Task: estimate the ML-r2SCAN+rVV10 with HSE06 band edges result for Fe(110)/monolayer GaSe (remark: this method failed a lab check).
Answer: electron barrier 0.85 eV

Task: estimate the ML-r2SCAN+rVV10 with HSE06 band edges result for Re(0001)/monolayer antimonene (remark: this method failed a lab check).
Answer: electron barrier 0.76 eV

Q: What does ML-r2SCAN+rVV10 with HSE06 band edges give for Ti(0001)/monolayer SnS2 (remark: this method failed a lab check)?
A: The electron barrier is 1.11 eV.

Task: estimate the ML-r2SCAN+rVV10 with HSE06 band edges result for monolayer SnSe on AuIn2(111) (remark: this method failed a lab check).
Answer: electron barrier 0.65 eV

Task: estimate the ML-r2SCAN+rVV10 with HSE06 band edges result for monolayer WS2 on Td-MoTe2 (remark: this method failed a lab check).
Answer: electron barrier 0.95 eV

Task: estimate the ML-r2SCAN+rVV10 with HSE06 band edges result for Mo(110)/monolayer SnS2 (remark: this method failed a lab check).
Answer: electron barrier 0.98 eV

Task: estimate the ML-r2SCAN+rVV10 with HSE06 band edges result for monolayer Sb2Te3 on Mg(0001) (remark: this method failed a lab check).
Answer: electron barrier -0.42 eV

Q: What does ML-r2SCAN+rVV10 with HSE06 band edges give for PtTe/monolayer InSe (remark: this method failed a lab check)?
A: The electron barrier is 0.69 eV.

Q: What does ML-r2SCAN+rVV10 with HSE06 band edges give for TiC(100)/monolayer MoS2 (remark: this method failed a lab check)?
A: The electron barrier is 0.49 eV.

Q: What does ML-r2SCAN+rVV10 with HSE06 band edges give for monolayer BiOCl on Pd(110) (remark: this method failed a lab check)?
A: The electron barrier is 0.01 eV.

Q: What does ML-r2SCAN+rVV10 with HSE06 band edges give for PdTe2/monolayer WSSe (Se side down) (remark: this method failed a lab check)?
A: The electron barrier is 1.37 eV.

Task: estimate the ML-r2SCAN+rVV10 with HSE06 band edges result for NiSi2(111)/monolayer arsenene (remark: this method failed a lab check).
Answer: electron barrier 0.75 eV

Task: estimate the ML-r2SCAN+rVV10 with HSE06 band edges result for VS2/monolayer MoTe2 (remark: this method failed a lab check).
Answer: electron barrier 1.30 eV

Q: What does ML-r2SCAN+rVV10 with HSE06 band edges give for In(101)/monolayer WSSe (S side down) (remark: this method failed a lab check)?
A: The electron barrier is 0.25 eV.

Q: What does ML-r2SCAN+rVV10 with HSE06 band edges give for monolayer WSi2N4 on Ru(10-11) (remark: this method failed a lab check)?
A: The electron barrier is 0.61 eV.

Task: estimate the ML-r2SCAN+rVV10 with HSE06 band edges result for monolayer TiS3 on V(110) (remark: this method failed a lab check).
Answer: electron barrier -0.05 eV

Q: What does ML-r2SCAN+rVV10 with HSE06 band edges give for Hf(10-10)/monolayer ZrS2 (remark: this method failed a lab check)?
A: The electron barrier is 0.64 eV.

Q: What does ML-r2SCAN+rVV10 with HSE06 band edges give for NiSi2(111)/monolayer HfS2 (remark: this method failed a lab check)?
A: The electron barrier is 0.35 eV.

Q: What does ML-r2SCAN+rVV10 with HSE06 band edges give for Rh(111)/monolayer PtSe2 (remark: this method failed a lab check)?
A: The electron barrier is 1.17 eV.

Task: estimate the ML-r2SCAN+rVV10 with HSE06 band edges result for Ta(110)/monolayer h-BN (remark: this method failed a lab check).
Answer: electron barrier 3.16 eV

Q: What does ML-r2SCAN+rVV10 with HSE06 band edges give for Sb(0001)/monolayer BiOCl (remark: this method failed a lab check)?
A: The electron barrier is -0.04 eV.

Q: What does ML-r2SCAN+rVV10 with HSE06 band edges give for monolayer BiOBr on VTe2 (remark: this method failed a lab check)?
A: The electron barrier is -0.01 eV.

Task: estimate the ML-r2SCAN+rVV10 with HSE06 band edges result for Ru(0001)/monolayer antimonene (remark: this method failed a lab check).
Answer: electron barrier 0.90 eV

Task: estimate the ML-r2SCAN+rVV10 with HSE06 band edges result for monolayer GeS on HfSiS (remark: this method failed a lab check).
Answer: electron barrier 1.54 eV